Note: every value here is a machine-learned estimate of the named method's result; none was calculated or measured. Some random noise has been added.

Going by estimated r2SCAN, the work of separation for NiAl(110) deposited over 9.7 B atoms per square nanometre on Ni2Si(210) (Co2Si structure) (remark: not checked against measurements) should be 2.4 J/m².
Estimated HSE06 neutral complex binding energy for one Mg atom in place of a host Y atom in the first coordination shell of the Ba-on-Y substitution in Y2O3: about -0.2 eV.
At the estimated r2SCAN level, the interfacial segregation energy (energy at the preferred interface site, taking the semiconductor interior as zero) for the Y3Si5/Ge(111) interface with Sn on the Ge sublattice (remark: an idealized interface) is -0.1 eV.
Checked the estimated HSE06 defect-pair binding energy (all species neutral, positive for attraction) for a complex of Ag on the Ge sublattice and the W-on-Si substitution at nearest-neighbour separation in SiGe, ordered as zinc blende (the real alloy is random) and got about 0.8 eV.
What does estimated HSE06 give for the pair binding strength (energy by which the neutral pair lies below its separate neutral constituents) of a vacancy on the B sublattice in the first coordination shell of P at a site normally held by B in BN (F-43m)? 5.5 eV.
